Machine-learning estimates, not calculations

Within ML-r²SCAN+rVV10, Cu₂SnTe₃(010) [Imm2] on an YB₂(101̄0) [P6/mmm] substrate is found to have a work of separation of 2 J/m².
Within ML-r²SCAN+rVV10, LaRh₂(110) [Fd3̄m] on a Mo(110) [Im3̄m] substrate is found to have a work of separation of 4.2 J/m².